ML-RPBE predicts that the (001) Cu₇Ir₆ surface (I4/mmm, #139) has an E_ads(O) from RPBE of 0.75 eV.
ML-PBEsol gives the (001) MgNa₄Si₂Se₆ surface (C2, #5) a surface energy per unit area of 0.35 J m-2.
ML-HSE06 gives Cu₃P₂O₈ (P3̄m1, #164) an estimated E_gap of 3.50 eV.
ML-HSE06 + spin-orbit coupling predicts that the Ga₀.₆₈₇₅In₀.₃₁₂₅Sb/InSb heterojunction (substrate: GaSb(001)) (remark: this method failed a lab check) has a conduction band step from In₀.₃₁₂₅Ga₀.₆₈₇₅Sb to InSb of -0.02 eV.
ML-r²SCAN predicts that V_{N}⁰ in ZrZnN₂ (Pna2₁, #33) (N-rich) has a defect formation enthalpy ΔH_f of 3.65 eV.
ML-r²SCAN gives V_{O}⁰ in double perovskite MoErSr₂O₆ (O-rich) a defect formation enthalpy ΔH_f of 5.40 eV.
ML-r²SCAN predicts that amorphous SiO₂/HfO₂ with a mixed-oxide dipole layer (50% Nd, 50% P) (remark: a learned potential made the glass; this method failed a lab check; the HfO2 is largely crystalline) has a threshold voltage shift of -0.439 V.
ML-r2SCAN+rVV10 with HSE06 band edges predicts that R3m KNO3(11-20) on Fm-3m SrSe(100) has a valence band step from SrSe to KNO₃ of -3.42 eV.
ML-r2SCAN with HSE06 band edges gives Re₂P on an AlAs(001) substrate (remark: this method failed a lab check) an n-type Schottky barrier height of 0.92 eV.
ML-r²SCAN gives BiPtBa (P2₁3, #198) an ω_p of 2.07 eV.
ML-r²SCAN gives Ca2Zr2IrAu2 (R-3m) a shear modulus of 27.8 GPa.
ML-r²SCAN gives a-Zr₀.₇₁B₀.₁₇Hf₀.₁₂ (remark: a learned potential made the glass) a density (d) of 7.25 g/cm³.